Approximate values: calculated results with some random noise added.

As for Ga migration by the vacancy mechanism in YOF (R-3m, rhombohedral, on Y's site, paired with a vacancy of Y, charge -3), the migration energy barrier E_m parallel to the (0 0 1) plane with approximate HSE06 comes out at 3.04 eV.
In the approximate r2SCAN description of a Σ5(310) grain boundary in Co with B in hole 1 and H in hole 2 and H in hole 3 and Si for its tight atom, the per-defect segregation energy is about -1.0 eV.
The value we adopt for the approximate r2SCAN interfacial segregation energy (Si bulk reference) of Na in an interfacial interstitial site of the Si₀.₅Ge₀.₅/Si(001) heterostructure (2D concentration of 1.69×10¹⁴ atoms per cm²) (remark: the alloy is an ordered stand-in) is -0.2 eV.
Note that the approximate r2SCAN interfacial segregation energy (Si bulk reference) for the Ge/Si(110) heterostructure with an interfacial Ge or Si atom replaced by C (2D concentration of 0.8×10¹⁴ atoms per cm²) is about -0.10 eV.
In this work, the work of separation per unit area for K₂S(111) covered by V₃Si(110) (remark: this method failed a lab check: work of separation) at the approximate r²SCAN+rVV10 level is 1.3 J m⁻².
Applied to Crᵢ diffusion in 4H-silicon carbide (neutral charge state) (remark: At the highest saddle the closed shell isn't the lowest electronic state; If the spin changes on the way, to 2 unpaired electrons, the barrier in r2SCAN in the smaller cell could be as low as 3.01 eV; If the spin changes on the way, to 4 unpaired electrons, the barrier in r2SCAN could be as low as 2.60 eV; If the spin changes on the way, to 4 unpaired electrons, the barrier in HSE06 could be as low as 2.50 eV), approximate HSE06 gives the migration energy barrier E_m parallel to the (0 0 1) plane as about 3.6 eV.
Approximate r²SCAN+rVV10 with HSE06 band edges barrier height for electrons going from WTe₂ to Mo₀.₂₅W₀.₇₅S₂ for the Mo₀.₂₅W₀.₇₅S₂/WTe₂ vdW heterojunction: -0.07 eV.
